Estimated by a model fitted to DFT

Compound & Functional & Remark & Work of separation [J/m²] \\
\hline
orthorhombic Fe3Al2Si4 (001)/tetragonal SrGa4 (103) stack & ML-r²SCAN+rVV10 & - & 2.09 \\
hexagonal V2AlC (0001)/orthorhombic ZrPtGe (100) stack & ML-r²SCAN+rVV10 & - & 4.04 \\
orthorhombic Cr3C2 (001)/tetragonal SrGa4 (112) stack & ML-r²SCAN+rVV10 & - & 2.67 \\
delafossite PtCoO2 (0001)/tetragonal W5Si3 (101) stack & ML-r²SCAN+rVV10 & - & 6.04 \\
L12 HfIr3 (111)/trigonal Ta2C (0001) stack & ML-r²SCAN+rVV10 & - & 6.1 \\
face-centered cubic Ag (110)/orthorhombic CoAsS (010) stack & ML-r²SCAN+rVV10 & this method failed a lab check: work of separation & 1.23 \\
chalcopyrite AgAlTe2 (110)/PbFCl-type BaHBr (001) stack & ML-r²SCAN+rVV10 & - & 0.28 \\
hexagonal Be (10-10)/FeB-type ZrGe (001) stack & ML-r²SCAN+rVV10 & - & 2.5 \\
Fm-3m PaAs(100) on P63/mcm Zr5Si3(10-10) & ML-r²SCAN+rVV10 & - & 2.83 \\
orthorhombic YGe3 (021)/cubic TlBr (110) stack & ML-r²SCAN+rVV10 & this method failed a lab check: work of separation & 0.6 \\
hexagonal Ti (10-10)/fcc Pt (100) stack & ML-r²SCAN+rVV10 & - & 6.47 \\
antifluorite Rh2P (111)/rhombohedral Th3N4 (0001) stack & ML-r²SCAN+rVV10 & this method failed a lab check: work of separation & 2.19 \\
cubic Yb (100)/fcc Pt (111) stack & ML-r²SCAN+rVV10 & - & 3.96 \\
tetragonal TiGa3 (101)/orthorhombic Cu3Sn (100) stack & ML-r²SCAN+rVV10 & - & 2.48 \\
β-WP2 (021)/trigonal CaCd2As2 (0001) stack & ML-r²SCAN+rVV10 & this method failed a lab check: work of separation & 0.89 \\
cubic LaZn (110)/orthorhombic RbO (001) stack & ML-r²SCAN+rVV10 & this method failed a lab check: work of separation & 0.19 \\
hcp Tl (0001)/fcc Pd (111) stack & ML-r²SCAN+rVV10 & - & 2.65 \\
β′-TaRu (101)/rhombohedral AgScO2 (01-12) stack & ML-r²SCAN+rVV10 & this method failed a lab check: work of separation & 2.46 \\
α-Al (110)/monoclinic Sb2AsS2 (20-1) stack & ML-r²SCAN+rVV10 & this method failed a lab check: work of separation & 0.71 \\
Fm-3m VN(100) on Cmcm YGe3(001) & ML-r²SCAN+rVV10 & - & 1.45 \\
hexagonal WC (11-20)/orthorhombic antiperovskite Sr3SiO (100) stack & ML-r²SCAN+rVV10 & this method failed a lab check: work of separation & 1.93 \\
cubic LaMg (110)/perovskite YScO3 (001) stack & ML-r²SCAN+rVV10 & this method failed a lab check: work of separation & 1.93 \\
P-3m1 Co2AlSi2(11-20) on Pm-3m LaSn3(100) & ML-r²SCAN+rVV10 & - & 2.04 \\
I4/mcm SrS2(112) on Pm-3m BaZrO3(100) & ML-r²SCAN+rVV10 & - & 1.06 \\